These calculated values have been blurred a little, so none is exact

{"formula": "HfO2", "sg": "P21/c", "case": "S migration by the interstitial mechanism, monoclinic, charge -2", "xc": "approximate r²SCAN", "remark": "r2SCAN's barrier changed by +0.62 eV from the smaller supercell to the larger, so it may not be converged in the cell's size; The r2SCAN search in 240 sites also met a path whose top is at only about 1.2 eV", "migration energy barrier E_m parallel to the (1 0 0) plane [eV]": 2.13}
{"formula": "cuprite dicopper oxide", "case": "Be diffusing interstitially, 2+ charge state", "xc": "approximate r²SCAN", "remark": "In r2SCAN a form with the displaced host atom further from the guest, or the host further rearranged, lies up to 0.1 eV below the lowest compact form; The lowest form's or the saddle's largest moves, in the smaller cell and then in HSE06, add up to over 0.8 Å, so HSE06's value is less sure", "three-dimensional migration energy [eV]": 0.48}
{"formula": "zinc blende indium(III) phosphide", "case": "Ni diffusing interstitially, neutral charge state", "xc": "approximate r²SCAN", "three-dimensional migration energy [eV]": 0.63}
{"formula": "corundum aluminium oxide", "case": "V_Al-mediated In_Al diffusion, 3- charge state", "xc": "approximate r²SCAN", "three-dimensional migration energy [eV]": 2.53}
{"formula": "tetragonal stannous oxide", "case": "V_O-mediated Cl_O diffusion, 1+ charge state", "xc": "approximate HSE", "migration energy barrier E_m parallel to the (0 0 1) plane [eV]": 1.17}
{"formula": "ordered crystalline indium gallium zinc oxide", "case": "Sb diffusing interstitially, 3+ charge state", "xc": "approximate HSE", "remark": "In r2SCAN a form with the displaced host atom further from the guest, or the host further rearranged, lies up to 0.3 eV below the lowest compact form", "migration energy (E_m) parallel to [0 1 0] [eV]": 1.38}
{"formula": "wurtzite aluminium nitride", "case": "O diffusing interstitially, 2- charge state", "xc": "approximate r²SCAN", "migration energy barrier E_m parallel to the (0 0 1) plane [eV]": 1.99}
{"formula": "bixbyite indium sesquioxide", "case": "V_In-mediated Ge_In diffusion, 2- charge state", "xc": "approximate r²SCAN", "three-dimensional migration energy [eV]": 2.42}
{"formula": "zinc blende boron monoarsenide", "case": "Ti diffusing interstitially, 1+ charge state, unpaired electrons: 3", "xc": "approximate HSE", "remark": "If the spin changes on the way, to 1 unpaired electrons, the barrier in r2SCAN could be as low as 2.75 eV; If the spin changes on the way, to 1 unpaired electrons, the barrier in HSE06 could be as low as 2.76 eV", "three-dimensional migration energy [eV]": 3.08}
{"formula": "GaP", "sg": "F-43m", "case": "Sn migration by the vacancy mechanism, zinc-blende, on Ga's site, paired with a vacancy of Ga, charge -2", "xc": "approximate r²SCAN", "three-dimensional migration energy [eV]": 1.84}
{"formula": "zinc blende ZnSe", "case": "In diffusing interstitially, 3+ charge state", "xc": "approximate r²SCAN", "three-dimensional migration energy [eV]": 1.75}
{"formula": "anatase titania", "case": "Br diffusing interstitially, 1- charge state", "xc": "approximate r²SCAN", "migration energy barrier E_m parallel to the (0 0 1) plane [eV]": 0.97}
{"formula": "bixbyite scandium(III) oxide", "case": "Sb diffusing interstitially, 1+ charge state", "xc": "approximate r²SCAN", "three-dimensional migration energy [eV]": 2.21}
{"formula": "orthorhombic disilicon dinitride oxide", "case": "C diffusing interstitially, 2- charge state", "xc": "approximate r²SCAN", "migration energy (E_m) parallel to [0 0 1] [eV]": 2.17}
{"formula": "LiTaO3", "sg": "R3c", "case": "Mn migration by the interstitial mechanism, rhombohedral, charge +2, unpaired electrons: 5", "xc": "approximate r²SCAN", "three-dimensional migration energy [eV]": 2.33}
{"formula": "SiC", "sg": "P63mc", "case": "P migration by the interstitial mechanism, 4H, charge +3", "xc": "approximate r²SCAN", "migration energy barrier E_m parallel to the (0 0 1) plane [eV]": 1.63}